{"compound": "trigonal Sr2MgAlSbP2", "space_group": "P-3m1, no. 164", "method": "ML-r2SCAN+rVV10", "remark": "without LO-TO splitting", "highest phonon wavenumber at q = 0 (without LO–TO splitting) [cm^-1]": 413}